Surrogate-model predictions

ML-estimated HSE06 hybrid DFT run on monoclinic hafnium oxide [P2_1/c, no. 14], niobium at the hafnium position paired with the cobalt interstitial (remark: shallow levels aren't counted) finished: E(+3/+4) - E_VBM = 1.21 eV